Estimates, from a fitted model

# ML-estimated refractive index; ML-estimated volume per atom [Å³ per atom]; ML-estimated Young's modulus [GPa]; ML-estimated thermal conductivity [W/(m K)]; ML-estimated energy gap [electron volts]
Na2La3Sc2In3Se13: 2.78 25.7 60 0.75 1.77
Cs1.2Rb0.8PtBr6 (Fm-3m, no. 225): 1.99 33.5 15.7 0.53 1.74
SnCl4: 1.68 31.7 11.8 1.25 4.64
K2Ba2(SO4)3: 1.59 14.99 50.1 1.46 7.65
SrSi2CoO6 (C2/c, no. 15): 1.73 11.78 146 3.51 3.86
CsH4O2F: 1.44 12.96 18.3 0.97 6.91
Rb2CuO2: 1.84 20.8 39.5 1.72 1.67
H8O12Se2Zr: 1.61 10.89 36.9 1.45 5.10
Ag4Bi2W2O11: 2.39 14.28 64 0.75 2.73
CaZr(BiO3)2 (R-3, no. 148): 2.31 14.86 108 1.56 2.95
Sr3Nb2TeO9: 2.19 14.27 133 1.10 2.91
CsRb2CoF6: 1.46 18.35 34.9 1.01 3.42
SmGaO3: 2.07 11.34 232 6.1 4.94
Mn2Ni2O2TeSe: 2.97 15.87 68 4.32 0.93
La2V4Bi4W2O25: 2.28 13.89 93 1.30 2.69
NaLiSeO4: 1.54 13.01 54 1.98 5.06